NiMoO3 (Pm, No. 6) by ML-r2SCAN+U → estimated bandgap 0.88 eV